According to ML-DFT (r2SCAN), CaNiO3 [Pnma] has a vibrational zero-point energy of 63 meV per atom.
At the ML-DFT (r2SCAN) level, Y3(BiO3)S3 [P-1] shows a vibrational zero-point energy of 46 meV per atom.
At the ML-r2SCAN+rVV10 level, Sc2SnO5 [Pbcn] shows a vibrational zero-point energy of 69 meV per atom.
At the ML-r2SCAN+rVV10 level, YAgS2 [P3m1] shows a vibrational zero-point energy of 31 meV per atom.
At the ML-r2SCAN+U level, Ca3Pb(SeO3)4 [I41/a] shows a vibrational zero-point energy of 61 meV per atom.
According to ML-r2SCAN+U, Sr11Mn6Fe2Cu3Te2O36 [R3m] has a vibrational zero-point energy of 60 meV per atom.
At the ML-DFT (r2SCAN) level, ordered Hf2Zr2CoSb0.5As0.5 [P4/mmm] shows a vibrational zero-point energy of 26 meV per atom.
According to ML-DFT (r2SCAN), Ag2MgCl4 [Cm] has a vibrational zero-point energy of 27 meV per atom.
At the ML-DFT (r2SCAN) level, Co3NiAg4H16 [P1] shows a vibrational zero-point energy of 149 meV per atom.
According to ML-r2SCAN+rVV10, Cu2FeAlTe4 [I-42m] has a vibrational zero-point energy of 27 meV per atom.
According to ML-r2SCAN+U, SrMnWSeO8 [P-1] has a vibrational zero-point energy of 69 meV per atom.
According to ML-r2SCAN+rVV10, InCu4Si2BTe8 [P21/c] has a vibrational zero-point energy of 31 meV per atom.
According to ML-DFT (r2SCAN), TiAl2Ru2PtRh [F-43m] has a vibrational zero-point energy of 41 meV per atom.
According to ML-r2SCAN+rVV10, Sr3Se2S [P-3m1] has a vibrational zero-point energy of 25 meV per atom.
At the ML-DFT (r2SCAN) level, GeIrSe [P21/c] shows a vibrational zero-point energy of 35 meV per atom.
At the ML-r2SCAN+rVV10 level, Ba6AlB3S12 [C2/c] shows a vibrational zero-point energy of 45 meV per atom.
According to ML-r2SCAN+rVV10, YGdAsTe3 [Cmcm] has a vibrational zero-point energy of 20 meV per atom.
At the ML-r2SCAN+U+rVV10 level, Cs2NaAlBr6 [Fm-3m] shows a vibrational zero-point energy of 21 meV per atom.
According to ML-DFT (r2SCAN), Sc5PbSe3S [I4/m] has a vibrational zero-point energy of 31 meV per atom.
According to ML-DFT (r2SCAN), SrCu4ZrO(PO4)4 [P4212] has a vibrational zero-point energy of 85 meV per atom.
According to ML-r2SCAN+rVV10, ordered Ca1.5Sr1.5BiS [P63/mmc] has a vibrational zero-point energy of 25 meV per atom.
At the ML-DFT (r2SCAN) level, LaAgCr2O8 [P21] shows a vibrational zero-point energy of 68 meV per atom.
At the ML-DFT (r2SCAN) level, Sc3PdTi2O9 [P63/mmc] shows a vibrational zero-point energy of 66 meV per atom.
According to ML-DFT (r2SCAN), ordered Al0.75In0.25CuSe2 [P21/m] has a vibrational zero-point energy of 31 meV per atom.